| Formula | Space group | System | Method | Workfunction [eV] |
|---|---|---|---|---|
| (100)-oriented GeLa2Te surface | No. 15 | - | ML-r2SCAN | 3.6 |
| HoTa2Ru3 | P4/mmm | (100) surface | ML-r2SCAN | 3.5 |
| (111)-oriented C2Ru2Sr surface | No. 70 | - | ML-r2SCAN | 2.6 |
| (110)-oriented Bi7Nb4Rh surface | No. 140 | - | ML-r2SCAN | 4.2 |
| Ni6WLa | I4/mmm | (110) surface | ML-r2SCAN | 3.6 |
| (10-11)-oriented C3Sn2Zr5 surface | No. 166 | - | ML-r2SCAN | 3.6 |
| (001)-oriented Ba5OTl3 surface | No. 2 | - | ML-r2SCAN | 2.3 |
| Sr6CoRhAu | Pnma | (110) surface | ML-r2SCAN | 2.5 |
| (112)-oriented BCaIr2Zn2 surface | No. 123 | - | ML-r2SCAN | 4.1 |
| Hf2Pd | I4/mmm | (116) surface | ML-r2SCAN+rVV10 | 3.8 |
| InRhSi | Pnma | (100) surface | ML-r2SCAN | 4.2 |
| KSr6Li2Pb3O3 | P3m1 | (11-20) surface | ML-PBEsol | 2.3 |